Machine-learning estimates, not calculations

crystal & symmetry & system & method & remark & result \\
\hline
monoclinic HfO2 & - & N on O's site next to Na on Hf's site & ML-estimated HSE06 & shallow levels aren't counted & +3/+2 charge-state transition energy above the VBM 1.1 eV \\
SiC & P63mc & vacancy-assisted Au on C sites (with V_C) in the +1 charge state, 4H & ML-estimated HSE06 & - & migration barrier 4.11 eV \\
monoclinic zirconia & P2₁/c, No. 14 & complex of vanadium in an interstitial position and a Ge-on-Zr substitution & surrogate DFT-HSE06 & shallow levels aren't counted & (2+/3+) defect level above the top of the valence band 2.39 eV \\